Estimates, from a fitted model

Columns: ML-estimated band gap [electronvolts]; ML-estimated thermal conductivity λ [W/(m K)]; ML-estimated static dielectric constant; ML-estimated Debye temperature [K]; ML-estimated highest zone-center phonon frequency [cm⁻¹]
Ag2 K2 S4 Si1 (P4₂/mcm): 3.08 0.58 9.3 210 530
MoS₁.₉₁Se₀.₀₉: 1.84 49.8 12.5 310 470
Mo1 O5 Sr2: 3.51 1.86 13.8 370 890
Cs₂Na₀.₈K₀.₂BiCl₆: 3.31 0.410 10.8 170 270
W0.9Ru0.1O2: 1.01 8.1 22.2 440 800
Mg1 Se3 Ti1: 0.69 1.22 31.8 260 310
Ba1 K1 O9 Sb5: 2.86 1.20 12.4 230 730
Ni1 Sb1 Sm1: 0.17 2.80 20.4 300 180
Al3 Dy1 S6: 2.90 1.46 13.7 340 490
Ce1 F1 N1: 2.24 5.9 16.8 390 600
K2Te2Cd: 2.62 0.85 8.7 150 160
CoSH8C6N2O4: 3.07 2.07 4.25 300 3200
Sr3P2: 1.38 1.77 16.3 260 240
Mg0.05Zn2.95N2: 1.39 6.4 15.4 430 610
K₂Rh₀.₁Pd₀.₉C₂: 2.45 2.60 10.1 230 1900
I3 La2 N1: 3.36 1.24 11.2 140 370
Ba0.11Ca0.89ZnSO: 3.86 2.55 11.1 360 600
SrBaSn (Pnma): 0.70 0.80 24.0 180 130
In₈S₀.₇₁Te₁₄.₂₉: 0.98 0.59 24.4 160 250
K2Sn3(PSe5)2: 1.89 0.69 16.8 160 410
Pb₂CBr₁.₉₅Cl₀.₀₅O₃: 3.68 0.68 28.0 170 1500
As1 S11 Tl3 V2: 1.52 0.78 13.4 180 540
Al2 B2 Co1 Nb1 O10: 3.04 3.27 10.9 740 1100
Na2 S4 Si1 Tl2: 2.69 0.57 18.1 170 560
LaTeSBiO: 0.38 1.16 62 200 440
Bi3 Br2 Na1 O4: 2.82 0.94 28.1 200 530
Ba4Mn2PtCl4O5: 2.26 1.53 12.9 250 570
Ce2 F5 K1: 2.31 2.05 8.7 300 380
Ni0.64Mg1.36SiO4: 5.05 4.88 7.5 750 970
CuZr₀.₉₂Hf₀.₀₈O₃ (Pnma): 2.47 2.96 20.9 480 750
Cs3 I9 In2: 2.35 0.343 7.7 100 170
N4 O1 Se1 Sr4 (P2₁/m): 1.57 1.99 12.2 300 1400